crystal, space group, functional, low-frequency dielectric constant
TlCaCdAlS4, Pc, ML-r2SCAN meta-GGA, 15
YInAg2Te2O2, C2/m, ML-r2SCAN and r2SCAN+rVV10, 22
HfSnGe2O7, C2, ML-r2SCAN meta-GGA, 33
Ga24Ta2O41, P222, ML-r2SCAN meta-GGA, 15
SrAl2Se2S2, Cccm, ML-r2SCAN and r2SCAN+rVV10, 8
NaTa3O8, P21/c, ML-r2SCAN meta-GGA, 28
PbWMoO8, P3m1, ML-r2SCAN and r2SCAN+rVV10, 14
Rb3SbTe3, P213, ML-r2SCAN and r2SCAN+rVV10, 8
InMnTeO6, C2/c, ML-r2SCAN+U and HSE06, 12
Ca2MnTe3, Immm, ML-r2SCAN and r2SCAN+rVV10, 19
TlAg2GaS4, I-4, ML-r2SCANh, 11
cesium monoxide (Cs2O), Fm-3m, ML-r2SCAN meta-GGA, 13
Ba3P2W2O14, P63/mmc, ML-r2SCAN meta-GGA, 13
NaAl4Ag3S8, F222, ML-r2SCAN and r2SCAN+rVV10, 8
Cu8Cr4Ge3O16, P2/m, ML-r2SCAN and HSE06, 9
Na3Li2BaNbNiAs4, P1, ML-r2SCANh, 16
Zr3SnO8, I-42m, ML-r2SCAN meta-GGA, 53
Na7TaO6, R3, ML-HSE06 hybrid DFT, 9
trirutile iron(II) tantalate, -, ML-r2SCAN+U and HSE06, 32
MgMnGa4Se8, P-4, ML-r2SCAN+rVV10 and HSE06, 9
Na3Mg2US6, C2/m, ML-r2SCANh, 12
AlClF4, P21/c, ML-r2SCAN meta-GGA, 5.1
BaBiSe2Br, C2/m, ML-r2SCAN meta-GGA, 27
Sr6Ni3MoSe2O18, P1, "ML-r2SCAN+U, with HSE06's ε∞", 17
BaZn2CdS4, Pnma, ML-r2SCAN meta-GGA, 12
K3TaTe2O2, P-1, ML-r2SCAN and r2SCAN+rVV10, 7
K5Mn3Sb2O10, P1, "ML-r2SCAN+U, with PBEsol+U's ε∞", 12
BaSrTlF7, C2/c, ML-r2SCAN meta-GGA, 10
SrBOF3, P21/c, ML-r2SCAN meta-GGA, 8
BaFe2(PO4)2, R3m, ML-r2SCAN+U+rVV10 and HSE06, 10
ordered Al0.5Ga0.5GeSe3, Cm, ML-r2SCAN+D4, 10
Li2SnSe3, Cmc21, ML-r2SCAN meta-GGA, 8